Estimated by a model fitted to DFT

{"compound": "cubic scandium(III) oxide", "system": "O-site C paired with Sc-site Ni", "method": "ML-predicted HSE06 hybrid DFT", "remark": "shallow levels aren't counted", "transition level ε(−3/−1) measured from the VBM [eV]": 4}